Estimates, from a fitted model

# ML-estimated E_g [electron-volts]; ML-estimated Debye characteristic temperature [kelvin]; ML-estimated enthalpy of formation [eV/atom]; ML-estimated atomic volume [Å³ per atom]
ZnAl1.2Ga0.8O4: 5.69 660 -2.7 9.86
Sr₈.₀₀₇Sn₀.₃₀₆₅Ge₁.₇₃₆₆Bi₇.₉₄₉Se₂₄: 0.73 190 -1.1 28.5
Ti₄Ga₂Sr₃O₁₄: 3.31 510 -3.1 12.02
Gd2SiZnO6: 6.03 450 -3.3 11.47
OsLuSr₂O₆: 1.38 400 -2.8 13.45
K₁.₉Rb₀.₁Ga₃CuSe₆: 1.75 210 -1.0 26.4
EuNb2BiSe8: 0.71 190 -0.9 25.1
CdCaSe₂: 2.63 240 -1.5 25.1
NaGeI₃: 2.13 130 -0.74 37.0
DyIn₃S₅.₉₄Te₀.₀₆: 1.21 270 -1.1 22.0
Bi₂Al₂Sc₂S₃Cl₈: 2.39 190 -1.7 26.6
orthorhombic Sr₁.₇Ba₀.₃WO₅ [Pna2₁]: 3.95 360 -2.9 14.21
AgZrKTe₃: 0.56 150 -0.9 30.3
Gd₂MoO₅.₉₅S₀.₀₅: 3.17 370 -3.1 13.25
Li₂SrGeO₄: 5.73 490 -2.5 11.79
Ge₀.₀₀₁Pb₀.₉₉₉Se: 0.23 160 -0.50 28.7
Ho₂OS₁.₈Nb₀.₂: 1.61 300 -2.9 18.82
Sn0.43SePb0.57: 0.12 180 -0.47 28.1
Ga₂Cs₂Sb₃: 0.85 160 -0.45 36.7
KAlSe2O6: 5.51 350 -1.8 14.29
Ba₂Al₁.₇Ga₀.₃O₅: 5.40 390 -3.3 15.54
Ga₂AlCsS₆: 3.58 240 -1.2 25.7
Fe₀.₂Cu₀.₈SiN₂: 2.18 640 -0.64 10.50
Al₅NaS₈: 3.62 350 -1.4 20.8